Estimated by a model fitted to DFT

CuPd(110) on TaB(101) (CrB structure) by estimated r2SCAN+rVV10 (remark: this method has passed no lab check, and failed one on pairs that react) → interfacial cleavage energy 3.83 J m-2
Cd(0001) (P63/mmc)/CoSi2(111) (Fm-3m) interface by estimated r2SCAN+rVV10 → work of separation (WoS) 1.51 J m-2
Au(001) on top of V-terminated V2AlC(0001) by estimated r2SCAN+rVV10 (remark: this method has passed no lab check, and failed one on pairs that react) → interfacial cleavage energy 4.11 J m-2
Pm-3m ScPt(111) on Fm-3m Rh2P(110) by estimated r2SCAN+rVV10 → work of separation (WoS) 3.12 J m-2
Ag3Sn(001) (Pmmn)/Nb5Te4(110) (I4/m) interface by estimated r2SCAN+rVV10 → work of separation (WoS) 0.85 J m-2
NiB(010) (Cmcm)/PbS(110) (Fm-3m) interface by estimated r2SCAN+rVV10 (remark: this method failed a lab check: work of separation) → work of separation (WoS) 1.12 J m-2
Ti3InN(100) (Pm-3m)/MoSe2(0001) (P63/mmc) interface by estimated r2SCAN+rVV10 (remark: this method failed a lab check: work of separation) → work of separation (WoS) 1.19 J m-2
YB4(110) (P4/mbm)/MoO2(100) (P42/mnm) interface by estimated r2SCAN+rVV10 → work of separation (WoS) 2.67 J m-2
WN(0001) (P-6m2)/Zr(0001) (P63/mmc) interface by estimated r2SCAN+rVV10 → work of separation (WoS) 5.83 J m-2
P4/mmm FePt(100) on Fm-3m KCl(100) by estimated r2SCAN+rVV10 (remark: this method failed a lab check: work of separation) → work of separation (WoS) 0.52 J m-2
TbZn(100) (Pm-3m)/TiSi2(021) (Cmcm) interface by estimated r2SCAN+rVV10 → work of separation (WoS) 3.15 J m-2
RbTbSe2(0001) (R-3m)/RbLuSe2(0001) (R-3m) interface by estimated r2SCAN+rVV10 → work of separation (WoS) 1.24 J m-2